Compound; Method; Remark; Barrier height for electrons going from the semiconductor to the insulator [eV]
amorphous Si₀.₇Al₀.₃O₁.₁₃N₀.₄₈ on top of single-layer WSe₂; ML-r2SCAN with hybrid band edges; "a learned potential made the glass; this method failed a lab check"; 1.70